Surrogate-model predictions

1. tetragonal SrTiO3 (I4/mcm), substitutional Li on the Ti site as a nearest neighbour of Y substituting for Sr: surrogate HSE06 charge-conserving binding energy for Li_Ti(-1) + Y_Sr(+1) → Li_Ti–Y_Sr(0) 0.06 eV
2. HfZrO4 (Pc), complex of Be in place of one Hf atom and a Sr_Hf substitution, an ordered alloy: ML-predicted HSE06 binding energy (attraction positive) for Be_Hf(-1) + Sr_Hf(0) → Be_Hf–Sr_Hf(-1) 1.87 eV
3. bixbyite In2O3, Hf_In-K_i complex: ML-HSE06 binding energy (positive if they attract) (Hf_In(+1) + K_i(+1) → Hf_In–K_i(+2)) -0.29 eV
4. wurtzite ZnO (P63mc), indium replacing a zinc atom paired with a Te_O substitution: ML-HSE06 binding energy associated with In_Zn(+1) + Te_O(0) → In_Zn–Te_O(+1) 0.01 eV
5. wurtzite BeO (P63mc), As-on-O substitution and Si on the Be sublattice side by side: ML-predicted HSE06 reaction energy gain for As_O(-1) + Si_Be(-2) → As_O–Si_Be(-3) 0.92 eV
6. β-Ga2O3, first-neighbour pair formed by Be at a site normally held by Ga and Cu at an interstitial site: estimated HSE06 binding energy of the neutral pair 4.09 eV
7. zinc-blende GaSb, nearest-neighbor pair of a V_Ga vacancy and Mg in place of one Ga atom: ML-predicted HSE06 pair binding energy (Mg_Ga(-1) + v_Ga(-1) → Mg_Ga–v_Ga(-2)) 0.05 eV
8. polar orthorhombic HfO2, nearest-neighbor pair of a fluorine interstitial and arsenic on the hafnium site: surrogate HSE06 complex binding energy, As_Hf(+1) + F_i(+1) → As_Hf–F_i(+2) 0.25 eV
9. α-quartz SiO2, Al on Si's site next to interstitial H: estimated HSE06 binding energy for E_F pinned at the conduction band's bottom -0.9 eV
10. C (Fd-3m), complex of a missing C atom and a Mn_i interstitial: ML-HSE06 binding energy with the Fermi level at the valence band's top 4.89 eV
11. 4H-SiC, S_Si-Mn_i pair: ML-estimated HSE06 reaction energy gain for S_Si(+1) + Mn_i(+1) → S_Si–Mn_i(+2) 0.62 eV
12. wurtzite AlN, As_N-Ga_Al complex: ML-HSE06 binding energy (positive if they attract) (As_N(+1) + Ga_Al(0) → As_N–Ga_Al(+1)) 0.19 eV
13. monoclinic ZrO2, first-neighbour pair formed by Al on the Zr sublattice and substitutional Ag on the Zr site: ML-estimated HSE06 binding energy (attraction positive) for Ag_Zr(-1) + Al_Zr(-1) → Ag_Zr–Al_Zr(-2) 0.84 eV
14. diamond cubic Si, Mg in place of one Si atom beside substitutional Al on the Si sublattice: surrogate HSE06 complex binding energy, Al_Si(-1) + Mg_Si(0) → Al_Si–Mg_Si(-1) 0.94 eV
15. rutile TiO2 (P42/mnm), one Ni atom in an interstitial position directly beside Ga substituting for Ti: estimated HSE06 binding energy (positive if they attract) (Ga_Ti(-1) + Ni_i(+1) → Ga_Ti–Ni_i(0)) 0.3 eV
16. ZrSiO4 (I41/amd), Ca_Zr substitutional defect next to Mn on the Zr sublattice: ML-HSE06 binding energy (Fermi level at the valence band's top) -0.12 eV
17. cassiterite (SnO2), single O vacancy and substitutional P on the O site side by side: ML-predicted HSE06 binding energy (positive if they attract) (P_O(-1) + v_O(+2) → P_O–v_O(+1)) 1.88 eV
18. h-BN, Ba on B's site next to interstitial F: ML-predicted HSE06 binding energy (positive if they attract) (Ba_B(+1) + F_i(+1) → Ba_B–F_i(+2)) 1.52 eV
19. ceria (CeO2) (Fm-3m), complex of a single P atom replacing O and the Ce vacancy at nearest-neighbour separation: ML-HSE06 binding energy for P_O(+5) + v_Ce(-2) → P_O–v_Ce(+3) 6.33 eV
20. wurtzite GaN, substitutional Hf on the Ga sublattice next to Mn replacing a Ga atom: ML-predicted HSE06 binding energy of the complex formed via Hf_Ga(+1) + Mn_Ga(0) → Hf_Ga–Mn_Ga(+1) 0.22 eV
21. bulk 2H-WS2, N_S-Si_W pair: ML-predicted HSE06 binding energy (positive if they attract) (N_S(0) + Si_W(0) → N_S–Si_W(0)) 0.09 eV
22. quartz-type GeO2, O monovacancy and Zr at a site normally held by Ge on neighbouring sites: estimated HSE06 binding energy (positive if they attract) (Fermi level at mid-gap) 0.38 eV
23. θ-Al2O3, K interstitial in the first coordination shell of the Ca_Al substitutional defect: ML-HSE06 pair binding energy for a Fermi level at the conduction band's bottom 0.44 eV
24. bulk 2H-MoS2, Nb_Mo substitutional defect as a nearest neighbour of the V_Mo defect: ML-predicted HSE06 pair binding energy for a Fermi level at the conduction band's bottom -0.66 eV
25. cuprite Cu2O, nearest-neighbour configuration of one As atom in place of a host Cu atom and C at a site normally held by Cu: ML-predicted HSE06 energy lowering upon pairing, As_Cu(0) + C_Cu(0) → As_Cu–C_Cu(0) 0.78 eV
26. rhombohedral LaAlO3, nearest-neighbor pair of an extra, interstitial Cr atom and Ga in place of one O atom: ML-predicted HSE06 complex binding energy for total charge 0 1.21 eV
27. crystalline InGaZnO4, with Ga and Zn ordered in rows, Al on Ga's site next to Na on Ga's site: ML-estimated HSE06 Fermi-level-dependent binding energy at mid-gap 0.05 eV
28. cubic Sc2O3, interstitial Na beside a Mn_i interstitial: estimated HSE06 energy released by the reaction Mn_i(+2) + Na_i(+1) → Mn_i–Na_i(+3) -0.35 eV
29. α-SnO (P4/nmm), empty O lattice site next to substitutional Ti on the Sn site: estimated HSE06 neutral-state association energy -0.07 eV
30. hexagonal La2O3, substitutional Y on the La site as a nearest neighbour of one Be atom in an interstitial position: estimated HSE06 reaction energy gain for Y_La(0) + Be_i(+2) → Y_La–Be_i(+2) 0.3 eV